Approximate values from a learned model for real and hypothetical materials (not first-principles results).

At the ML-r2SCAN+rVV10 level, orthorhombic Ag3Sn(001)/pyrochlore La2Sn2O7(100) (remark: this method failed a lab check) shows an ideal work of separation of 1.19 J/m^2. According to ML-r²SCAN, Sm/Cu site exchange in Cu3 Rh1 Sm4 (space group No. 25) (charge: 0) has a site-exchange energy for two neighboring atoms of 2.04 eV. At the ML-r²SCAN level, Er1 O9 W2 Y1 (space group No. 62) shows a formation enthalpy of -3.01 eV atom⁻¹. According to an ML model of the study of a defect (r2SCAN, against HSE06's band edges), interstitial N in Fe1 Ge1 Si30 (space group No. 1) (remark: further charges may be stable) has a defect formation energy E_f (EF at midgap, most favorable chemical potentials) of 2.67 eV. According to ML-r²SCAN, Cl12 Cs2 Cu1 Na1 Zr1 (space group No. 2) has a clamped-ion permittivity ε∞ computed with the r2SCAN functional of 3.64. According to ML-r²SCAN, amorphous Sb45Ga33Zn22 oxide (remark: a learned potential made the glass) has a total dielectric constant (electronic + ionic) of 13.6. According to ML-r2SCAN+rVV10, a (10-10) slab of As1 B1 Ca3 O3 (space group No. 194) has an ionization potential (IP) of 3.56 eV. At the ML-HSE06 with spin–orbit coupling level, the GaAs/AlxGa1−xAs (x = 0.5625) heterojunction, (110) orientation, at the in-plane lattice constant of GaP (remark: this method failed a lab check) shows a conduction-band edge of Al0.5625Ga0.4375As above that of GaAs of -0.19 eV. At the ML-r²SCAN level, a-Al2O3 with a Hf3Ba overlayer, with 7 O/nm² at the interface (remark: a learned potential made the glass; this method failed a lab check) shows an effective gate work function φm,eff of 3.05 eV. According to ML-r²SCAN, Gd1 Hf26 N1 Sn26 (space group No. 160) has a formation enthalpy of -0.39 eV atom⁻¹. According to ML-r2SCAN+rVV10 with HSE06 band edges, 4H-CdBr2(0001) [4H polytype] on top of tetragonal AgAlSe2(101) has a valence-band edge of CdBr2 above that of AgAlSe2 of -1.79 eV. At the ML-r2SCAN+rVV10 level, a-S-Ge-Se (31 at.% Ge and 31 at.% Se, balance S) (remark: a learned potential made the glass) shows a tensile modulus of 14.5 GPa. According to ML-r2SCAN+rVV10, a (10-1) slab of Ba1 Bi1 S2 (space group No. 11) has an E_vac − EF of 3.41 eV. According to ML-r2SCAN+U, SrSn3O4 (space group P-62c) has an effective hole mass of 1.13 mₑ. According to ML-PBEsol, a (20-25) slab of Al1 Se2 Y4 (space group No. 166) has an E_vac − EF of 3.12 eV. According to ML-r²SCAN, As1 Bi1 O2 Ti1 (space group No. 63) (remark: without LO-TO splitting) has an ω_max(Γ) of 597 cm-1.